Estimates, from a fitted model

For each compound: ML-estimated work function [eV]; ML-estimated formation enthalpy [eV/at.]
Mn3 O1 Sn1 | 4.36 -0.71
Li0.9Zn0.1Ge1.87Ga0.13N3 | 5.35 -0.51
HgNi5 | 4.74 0.03
monoclinic Cl6 I1 P1 Se6 [P2/c, no. 13] | 5.39 -0.37
Hg3 O6 Tm2 | 5.09 -2.06
cubic Sn1 Zr1 [Fm-3m, no. 225] | 4.08 -0.69
Ce2 Cu2 P1 Sb4 Y1 | 3.97 -0.94
Mg1 O2 Pd1 | 5.04 -1.82
monoclinic Nb2Mg0.05Fe3.95O9 [C2/c, no. 15] | 4.42 -2.15
Ge2 Ru1 | 4.83 -0.27
H5SnCCl3N2 [Pm-3m] | 5.02 -0.48
Cl3 Rb1 Sn1 | 4.63 -1.59
SbP | 4.64 -0.04
HfS0.51Se1.49 | 5.36 -1.56
As0.2N0.8 | 5.39 0.70
Bi1 H1 Te1 | 4.41 -0.01